Pd<sub>7</sub>In<sub>7</sub>BeHfLa<sub>3</sub> [Pm-3m] by ML-r²SCAN -> vibrational free energy (200 K) -13.1 meV/atom
Cs2SrTe2RuO12 [R-3m] by ML-r²SCAN -> vibrational free energy (200 K) 47.8 meV/atom
Cu5TeS3 [Imma] by ML-r²SCAN -> vibrational free energy (200 K) 5.7 meV/atom
LaVP<sub>2</sub>S<sub>8</sub> [C2] by ML-r²SCAN+U -> vibrational free energy (200 K) 28.5 meV/atom
CsNdSe2 [R-3m] by ML-r²SCAN+rVV10 -> vibrational free energy (200 K) -18.8 meV/atom
UAg<sub>4</sub>O<sub>5</sub> [I4/m] by ML-r²SCAN -> vibrational free energy (200 K) 16.3 meV/atom
Na2MgSi [P-43m] by ML-r²SCAN -> vibrational free energy (200 K) 8.9 meV/atom
BiCu<sub>4</sub>Te<sub>4</sub> [I-42m] by ML-r²SCAN -> vibrational free energy (200 K) -18.3 meV/atom
Hg4H6CuO6 [P21/c] by ML-r²SCAN+rVV10 -> vibrational free energy (200 K) 118.9 meV/atom
MnAl3Te4 [P63mc] by ML-r²SCAN+rVV10 -> vibrational free energy (200 K) 1.0 meV/atom
FeAgF<sub>4</sub> [Pmna] by ML-r²SCAN+U -> vibrational free energy (200 K) 24.3 meV/atom
PdPb<sub>4</sub>S<sub>4</sub> [R3m] by ML-r²SCAN -> vibrational free energy (200 K) -16.7 meV/atom
Ti3Au2 [I4/mmm] by ML-r²SCAN -> vibrational free energy (200 K) 3.0 meV/atom
TaNiBi2 [P63/mmc] by ML-r²SCAN -> vibrational free energy (200 K) -14.6 meV/atom
Ga<sub>7</sub>Cd<sub>6</sub>O<sub>5</sub>F<sub>23</sub> [P-1] by ML-r²SCAN -> vibrational free energy (200 K) 40.5 meV/atom
Mo<sub>4</sub>Mn<sub>2</sub>AsPO<sub>16</sub> [I-4] by ML-r²SCAN+U -> vibrational free energy (200 K) 63.4 meV/atom
Y16MnGa15O48 [#140] by ML-r²SCAN -> vibrational free energy (200 K) 55.6 meV/atom
AsAuW2O8 [C2/m] by ML-r²SCAN -> vibrational free energy (200 K) 54.5 meV/atom
V<sub>2</sub>Cu<sub>3</sub>SnO<sub>8</sub>Cl<sub>2</sub> [P2<sub>1</sub>2<sub>1</sub>2<sub>1</sub>] by ML-r²SCAN -> vibrational free energy (200 K) 47.8 meV/atom
Cu<sub>3</sub>Sc<sub>2</sub>La<sub>7</sub>Te<sub>3</sub>Se<sub>12</sub> [P-1] by ML-r²SCAN+rVV10 -> vibrational free energy (200 K) -7.9 meV/atom
BiNiMgCaO<sub>6</sub> [P31m] by ML-r²SCAN+U -> vibrational free energy (200 K) 54.4 meV/atom
KZnB3O6 [#2] by ML-r²SCAN+U -> vibrational free energy (200 K) 96.3 meV/atom
In<sub>2</sub>Ag<sub>2</sub>Te<sub>3</sub>Se [C2] by ML-r²SCAN+rVV10 -> vibrational free energy (200 K) -22.6 meV/atom
CrLi<sub>2</sub>At<sub>4</sub> [C2/c] by ML-r²SCAN+U -> vibrational free energy (200 K) -23.2 meV/atom
BiAlAsO<sub>6</sub> [P4<sub>2</sub>nm] by ML-r²SCAN+U -> vibrational free energy (200 K) 65.6 meV/atom
Mo<sub>4</sub>MgSe<sub>10</sub> [R3m] by ML-r²SCAN+rVV10 -> vibrational free energy (200 K) 18.3 meV/atom
Ba3Li5Y4ZnGa4 [P4mm] by ML-r²SCAN -> vibrational free energy (200 K) -1.0 meV/atom
BeCu<sub>2</sub>GeSe<sub>4</sub> [I-42m] by ML-r²SCAN -> vibrational free energy (200 K) 12.2 meV/atom
CoYP [P6<sub>3</sub>/mmc] by ML-r²SCAN -> vibrational free energy (200 K) 20.4 meV/atom
Cs<sub>2</sub>Se<sub>3</sub> [Fmmm] by ML-r²SCAN+rVV10 -> vibrational free energy (200 K) -32.2 meV/atom
Ir<sub>4</sub>Sr<sub>3</sub>Ba<sub>9</sub>K<sub>4</sub>O<sub>24</sub> [C2] by ML-r²SCAN -> vibrational free energy (200 K) 27.1 meV/atom
MnGeAs2 [I-42d] by ML-r²SCAN+rVV10 -> vibrational free energy (200 K) 6.8 meV/atom